Approximate values: calculated results with some random noise added.

Q: What is the approximate HSE06 + SOC conduction-band edge of In0.0625Al0.75Ga0.1875N above that of Al0.125Ga0.875N for the AlGaN (12.5% Al)/In0.0625Al0.75Ga0.1875N heterojunction, (10−10) orientation, at the in-plane lattice constant of GaN? A: about 0.53 eV.
For reference, the approximate HSE06 + SOC conduction-band edge of GaAs above that of Al0.9375Ga0.0625P for the AlGaP (93.75% Al)/GaAs heterojunction, (110) orientation, at the in-plane lattice constant of AlP0.875Sb0.125 is 0.77 eV.
Approximate HSE06 + SOC | the AlGaN (62.5% Al)/AlN heterojunction, (10−10) orientation, at the in-plane lattice constant of AlN | conduction-band edge of AlN above that of Al0.625Ga0.375N | 0.26 eV
For Si0.0625Ge0.9375/Si0.34375Ge0.65625 on Si0.0625Ge0.9375(001), the conduction-band edge of Si0.34375Ge0.65625 above that of Si0.0625Ge0.9375 expected from approximate HSE06 + SOC is about -0.13 eV.
Turning to the InGaP (68.75% In)/MgS0.5625Se0.375Te0.0625 heterojunction, (110) orientation, at the in-plane lattice constant of In0.6875Ga0.3125P (remark: this method failed a lab check: barrier for electrons), the approximate HSE06 + SOC conduction-band edge of MgS0.5625Se0.375Te0.0625 above that of In0.6875Ga0.3125P amounts to 0.89 eV.
We consider the InGaP (18.75% In)/Al0.9375Ga0.0625As0.3125P0.6875 heterojunction, (001) orientation, at the in-plane lattice constant of In0.1875Ga0.8125P, for which the approximate HSE06 + SOC conduction-band edge of Al0.9375Ga0.0625As0.3125P0.6875 above that of In0.1875Ga0.8125P is about -0.55 eV.
For the HgCdS (31.25% Hg)/CdS heterojunction, (110) orientation, at the in-plane lattice constant of CdS, the conduction-band edge of CdS above that of Hg0.3125Cd0.6875S expected from approximate HSE06 + SOC is 0.35 eV.
[approximate HSE06 + SOC] The conduction-band edge of AlN above that of GaN for the GaN/AlN heterojunction, (0001) orientation, at the in-plane lattice constant of Al0.875Ga0.125N is about 1.21 eV.
The value we adopt for the approximate HSE06 + SOC conduction-band edge of In0.375Al0.125Ga0.5As above that of InP of the InP/In0.375Al0.125Ga0.5As heterojunction, (001) orientation, at the in-plane lattice constant of InP is about 0.05 eV.
[approximate dielectric-dependent hybrid + SOC] The conduction-band edge of Sr0.5Pb0.5SnO3 above that of SrHfO3 for the SrHfO3/Sr0.5Pb0.5SnO3 heterojunction, (001) orientation, at the in-plane lattice constant of SrHfO3 (remark: this method failed a lab check: barrier for electrons) is about -2.28 eV.
The short answer is that the approximate HSE06 + SOC conduction-band edge of ZnTe above that of MgS0.4375Te0.5625 for the MgSTe (56.25% Te)/ZnTe heterojunction, (001) orientation, at the in-plane lattice constant of GaSb is -0.1 eV.
Approximate HSE06 + SOC predicts the conduction-band edge of Cd0.125Mg0.875Te above that of InSb for InSb/Cd0.125Mg0.875Te on InSb(110) (remark: this method failed a lab check: barrier for electrons) to be about 1.4 eV.
With the approximate HSE06 + SOC functional, the conduction-band edge of GaAs above that of Al0.9375Ga0.0625As0.875P0.125 for the Al0.9375Ga0.0625As0.875P0.125/GaAs heterojunction, (001) orientation, at the in-plane lattice constant of In0.4375Ga0.5625P works out to about -0.05 eV.
According to approximate dielectric-dependent hybrid + SOC, the conduction-band edge of LaScO3 above that of KNb0.75Sb0.25O3 for the KNb0.75Sb0.25O3/LaScO3 heterojunction, (001) orientation, at the in-plane lattice constant of GdScO3 (remark: this method failed a lab check: barrier for electrons) equals about 3.3 eV.
